ML estimates

Calculations on a stack of two ThLaTe6 monolayers with ML-r2SCAN+rVV10 (remark: this method failed a lab check) yield a work of separation of 0.36 J/m².
Calculations on a stack of two Nb2SiTe4 monolayers with ML-r2SCAN+rVV10 (remark: this method failed a lab check) yield a work of separation of 0.33 J/m².
Calculations on a stack of two Mn(OH)2 monolayers with ML-r2SCAN+rVV10 (remark: this method failed a lab check) yield a work of separation of 0.57 J/m².
Calculations on a stack of two SrHI monolayers with ML-r2SCAN+rVV10 (remark: this method failed a lab check) yield a work of separation of 0.25 J/m².
Calculations on a stack of two Zr2SiAsTe2 monolayers with ML-r2SCAN+rVV10 (remark: this method failed a lab check) yield a work of separation of 0.41 J/m².
With ML-r2SCAN+rVV10, we obtain for a stack of two VBr2 monolayers (remark: this method failed a lab check) a work of separation of 0.21 J/m².
With ML-r2SCAN+rVV10, we obtain for a stack of two Sc2S3 monolayers (remark: this method failed a lab check) a work of separation of 0.30 J/m².
With ML-r2SCAN+rVV10, we obtain for a stack of two CdSeO3(H2O) monolayers (remark: this method failed a lab check) a work of separation of 0.26 J/m².